Machine-learning estimates, not calculations

| formula | symmetry | system | method | pairing energy for Fermi level at the host's own trapped hole's level (positive = bound) [eV] |
|---|---|---|---|---|
| monoclinic hafnium dioxide | #14 | Ti_Hf–Co_i | estimated HSE06 | 0.28 |